Rough figures, taken from calculations and perturbed at random

When the complex formed by interstitial H and a Sn-for-In substitution in zinc-blende InP (F-43m) is calculated with approximate HSE06 hybrid DFT, the transition level below conduction band (+2/0) is 0.91 eV. We ran approximate HSE06 hybrid DFT on the complex formed by a Ge-for-Al substitution and a Cl-for-O substitution in alpha-Al2O3 and found that its binding energy (positive if they attract) (between neutral defects) is 3.41 eV. When the complex formed by a P substitutional and an Al substitutional in C (Fd-3m) is calculated with approximate HSE06 hybrid DFT, the binding energy (positive if they attract) (Al_C(-1) + P_C(0) + e⁻ → Al_C–P_C(-2)) is -0.87 eV. We ran approximate HSE06 hybrid DFT on the complex formed by an Al substitutional and an Al substitutional in diamond cubic Si and found that its binding energy (positive if they attract) (between neutral defects) is 0.85 eV. We ran approximate HSE06 hybrid DFT on vacancy-mediated La diffusion on the In sublattice in indium oxide In2O3 (Ia-3) (bixbyite, q = -3) and found that its migration barrier (in all three dimensions) is 2.42 eV. We ran approximate HSE06 hybrid DFT on Sc on Hf's site next to Si on Hf's site in monoclinic HfO2 (P21/c) and found that its transition level above valence band (-1/-2) is 5.17 eV. We ran approximate HSE06 hybrid DFT on vacancy-mediated N diffusion on the O sublattice in SiO2 (P3_221) (α-quartz, q = +1) (remark: r2SCAN's barrier changed by -0.33 eV from the smaller supercell to the larger, so it may not be converged in the cell's size; In r2SCAN a form with the empty site further from the guest, or the host further rearranged, lies up to 1.1 eV below the lowest compact form; The r2SCAN search in 72 sites also met a path whose top is at only about 3.4 eV) and found that its migration barrier (in all three dimensions) is 4.4 eV. When N on Se's site next to Re on W's site in 2H-WSe2 (P63/mmc) is calculated with approximate HSE06 hybrid DFT (remark: the donor level of Re_W is probably too deep), the binding energy (positive if they attract) (N_Se(-1) + Re_W(+1) → N_Se–Re_W(0)) is 0.73 eV. We ran approximate HSE06 hybrid DFT on the complex formed by a La vacancy and a F-for-O substitution in rhombohedral AlLaO3 (R-3c) and found that its transition level above valence band (-1/-2) is 0.76 eV. When the complex formed by interstitial H and a B-for-Be substitution in wurtzite BeO (P6_3mc) is calculated with approximate HSE06 hybrid DFT, the transition level above valence band (+2/0) is 4.54 eV. We ran approximate HSE06 hybrid DFT on the complex formed by interstitial H and a Cl-for-O substitution in cuprite Cu2O (remark: the host may rearrange around Cl_O(-1)) and found that its binding energy (positive if they attract) (Cl_O(-1) + H_i(0) → Cl_O–H_i(-1)) is 1.28 eV. We ran approximate HSE06 hybrid DFT on Ta on Hf's site next to Y on Zr's site in HfZrO4 (Pc) (an ordered alloy) (remark: some electrons of Ta_Hf–Y_Zr(-3) may be the host's own) and found that its transition level above valence band (-1/-3) is 5.38 eV. We ran approximate HSE06 hybrid DFT on the complex formed by a Si-for-Al substitution and a Hf-for-Al substitution in 2H-AlN and found that its transition level below conduction band (+1/0) is 1.2 eV. When Ru migration by the interstitial mechanism in AlAs (F-43m) (zinc-blende, charge +2) is calculated with approximate r2SCAN meta-GGA (remark: At the highest saddle the closed shell isn't the lowest electronic state; If the spin changes on the way, to 2 unpaired electrons, the barrier in r2SCAN in the smaller cell could be as low as 2.23 eV; If the spin changes on the way, to 4 unpaired electrons, the barrier in r2SCAN could be as low as 2.14 eV; If the spin changes on the way, to 4 unpaired electrons, the barrier in HSE06 could be as low as 2.14 eV), the migration barrier (in all three dimensions) is 1.91 eV. We ran approximate HSE06 hybrid DFT on the complex formed by interstitial F and a Be-for-Si substitution in 4H-SiC (remark: the host may rearrange around Be_Si–F_i(+1); Be_Si–F_i can rearrange into a lower defect) and found that its transition level above valence band (+1/0) is 0.26 eV. When the complex formed by an Y-for-Zr substitution and a Nb-for-Zr substitution in monoclinic ZrO2 (P2_1/c) is calculated with approximate HSE06 hybrid DFT, the transition level above valence band (0/-1) is 3.84 eV.